Ir(001)/WC-terminated ζ-Fe2N-type W$_2$C(110) by ML-r2SCAN+rVV10 (remark: this method failed a lab check) → work of separation (WoS) 5.40 J/m2
CsB$_6$O$_3$NH$_4$ (P2$_1$/c), (1 0 0) surface plane by ML-DFT (r2SCAN) → valence band maximum below the vacuum level 4.84 eV